Estimates from a network trained on simulations for possibly hypothetical materials.

Formula, Symmetry, System, Functional, Remark, Result
amorphous Si70V23Mg7 oxide, -, -, ML-r²SCAN, a learned potential made the glass, predicted Eg (with band tails) 2.99 eV
CoGaAlS4, P4122, S vacancy, ML-r²SCAN+rVV10 with HSE06 band edges, further charges may be stable, (0/+1) charge transition level above the VBM 1.25 eV
Sm7YCo8Ge7Pd, Pnma, -, ML-r²SCAN, -, direction-averaged coefficient of linear thermal expansion (CLTE) at 300 K 12.0 ×10⁻⁶ K⁻¹
Mg2Ge3O8, R-3m, temperature: 300, ML-r²SCAN, -, "isotopically pure average lattice thermal conductivity at 300 K (r2SCAN, BTE) 18.7 W/(m K)"
SrIn2Ni2SnRh2, P4/nmm, -, ML-r²SCAN, -, plasma energy 3.96 eV
Ba3YAs3, P21/c, -, ML-r²SCAN+rVV10, -, electron effective mass 1.54 m_0
In2AsP(001) covered by YTe, -, -, ML-r²SCAN, -, interfacial energy -0.39 J/m^2
Ni(001) on MgAl2O4(001) (spinel structure), -, -, ML-r²SCAN+rVV10 with HSE06 band edges, -, n-type Schottky barrier height 3.18 eV
IrAuO3, P6322, (0001) surface plane, ML-r²SCAN, -, WF 5.85 eV
amorphous Ga17Ge20Te42S21 (at.%), -, -, ML-r²SCAN+D3, a learned potential made the glass, formation energy per atom -0.22 eV per atom
amorphous H57N43 (density 2.213 g/cm³), -, -, ML-r²SCAN+rVV10, a learned potential made the glass, elastic modulus 147 GPa
Y6FeGe2Se14, P3, T = 300 K, ML-r²SCAN, -, κL (isotopically pure) 0.75 W/(m K)
Ba5Pd2Ga, I4/mcm, (110) surface plane, an ML model of the study of adsorption in HSE06 (starting from r²SCAN's structures), -, adsorption energy E_ads of H at the HSE06 level -0.61 eV
amorphous In6Ge19Te75 (at.%), -, -, ML-r²SCAN+rVV10, a learned potential made the glass, density ρ 5.52 g/cm3
Be7Al16GeSe14S, Cmm2, -, ML-r²SCAN and r²SCAN+rVV10, -, high-frequency dielectric constant ε∞ 6.50
Sr3NbGeAuSe3O14, P-1, -, ML-r²SCAN, -, electron effective mass 3.3 m_0
Fm-3m Pb(100) on an I-4m2 KGa3(112) substrate, -, -, ML-r²SCAN+rVV10, this method failed a lab check, work of interfacial separation 0.91 J/m^2
V5Fe10Ga4Si, I4/m, (101) surface plane, ML-r²SCAN, -, WF 4.14 eV
Ag2HgSnTeS3, Cm, interstitial H, "an ML model of the study of a defect (r²SCAN+rVV10, against HSE06's band edges)", further charges may be stable, "energy of formation of the defect with the Fermi energy at the gap centre, in the growth limit that favours it 0.86 eV"
CrMn4Co10Ge5, R-3m, -, ML-r²SCAN, without LO-TO splitting, highest-frequency Γ mode without LO–TO splitting 299 cm-1
Pm-3m YAg(111) on a Pnma GeSe(100) substrate, -, -, ML-r²SCAN+rVV10, this method failed a lab check, work of interfacial separation 2.31 J/m^2
Ga2AsP(110) covered by TiSi2, -, -, ML-r²SCAN, -, interfacial energy 1.16 J/m^2
La3Ag2PtSn3, P-62m, -, ML-r²SCAN, -, plasma energy 1.92 eV
Cu2HgGeS4, Pmn21, "(120) surface plane, from the bulk band edges", ML-HSE, -, VBM depth below vacuum 5.68 eV